Estimates for ideal, clean interfaces

crystal & method & work of separation [J/m²] \\
\hline
NbP(001) on Pd(100) & surrogate r2SCAN+rVV10 & 4.79 \\
SrRuO3(010) on PtIn2(111) & surrogate r2SCAN+rVV10 & 1.75 \\